# A fitted model's guesses for materials that may not exist (not calculations)

crystal; symmetry; functional; Fermi-surface rms average of vF [×10⁵ m/s]
CaNi4Zn8; I4/mmm; ML-DFT-r2SCAN; 5.85
cubic PaPt₃; Pm-3m; ML-DFT-r2SCAN; 3.32
rhombohedral Ta₇Co; R-3m; ML-DFT-r2SCAN; 4.33
tetragonal Au₂HfAl; P4/mmm; ML-DFT-r2SCAN; 7.87
ZrCoAg5; P4/mmm; ML-DFT-r2SCAN; 4.02
tetragonal ZrRhPt₆; P4/mmm; ML-DFT-r2SCAN; 3.36
Hf7Sn2Pd16Pt4; C2; ML-DFT-r2SCAN; 3.68
orthorhombic Zr₂NbIn₃Ge₃; C222; ML-DFT-r2SCAN; 4.78
orthorhombic Zr₆BiP₄; Cmcm; ML-DFT-r2SCAN; 3.16
monoclinic Ba₃YSc₂Fe₁₅Sb₁₀; Cm; ML-DFT-r2SCAN; 2.13
orthorhombic Ta₇Al₃Cd₂B₄N₄; Cmmm; ML-DFT-r2SCAN; 5.15
Ta3MoMg2; Cmmm; ML-DFT-r2SCAN; 3.59
trigonal Mg₆Al₉Ir₂Rh; P-3m1; ML-DFT-r2SCAN; 5.27
orthorhombic CaMg₁₀Pd₂; Fmmm; ML-DFT-r2SCAN; 6.53
rhombohedral SrPdSn₂; R-3m; ML-DFT-r2SCAN; 8.0
monoclinic Sr₃Mn₁₅Al₂SnO₃₀; C2/m; ML-r2SCAN+U; 2.37
Sc2PtCuGe4; Amm2; ML-DFT-r2SCAN; 5.33
orthorhombic Mg₆Ir₂B; Pmm2; ML-DFT-r2SCAN; 5.52
SrCa4Sc4ZnAu; R3m; ML-DFT-r2SCAN; 2.09
Fe2NbN2; P-3; ML-r2SCAN+rVV10; 2.40
rhombohedral Ba₄Bi₅PdAu₄; R3c; ML-r2SCAN+rVV10; 4.08
orthorhombic Mg₂Ni₂Al; Immm; ML-DFT-r2SCAN; 7.09
orthorhombic LaPdAu; Cmcm; ML-DFT-r2SCAN; 5.08
cubic Ag₅Ni₂₄; I-43m; ML-DFT-r2SCAN; 2.86
hexagonal MgHg₃; P6₃/mmc; ML-DFT-r2SCAN; 11.7
Lu3CoC4; Immm; ML-DFT-r2SCAN; 3.27
tetragonal MgZn₄Ga₄; I4/mmm; ML-DFT-r2SCAN; 13.7
monoclinic BaSr₄Si₂Bi₁₀; P2/m; ML-r2SCAN+rVV10; 7.22
trigonal Sr₃Zn₂In₂Ge₄; P-3m1; ML-DFT-r2SCAN; 3.54
MgAg3Pt4; Immm; ML-DFT-r2SCAN; 7.22
triclinic Ba₂Sn₈In; P-1; ML-DFT-r2SCAN; 5.37
TaGePdSe3; Pca21; ML-DFT-r2SCAN; 3.42